Surrogate-model predictions

| Crystal | Method | Remark | W_sep [J m-2] |
|---|---|---|---|
| orthorhombic MgTe2O5(001) with an orthorhombic GeS(001) overlayer | ML-predicted r²SCAN+rVV10 | - | 0.29 |
| tetragonal Ga2AsP(001) [zincblende (100)] with an orthorhombic ScGe(010) overlayer | ML-predicted r²SCAN+rVV10 | this method failed a lab check: work of separation | 1.68 |